Approximate values from a learned model.

a-SiO₂/a-HfO₂ heterostructure with a ternary oxide interlayer of 50 cation% Ba and 50 cation% Ti
functional: ML-DFT (r2SCAN)
remark: a learned potential made the glass; this method failed a lab check; the HfO2 is largely crystalline
threshold-voltage change (ΔV_TH): -0.776 V

Nb₂Ta₂AlLiO₁₂ (100) (space group C2/m)
functional: ML-RPBE
S adsorption energy (RPBE): 1.33 eV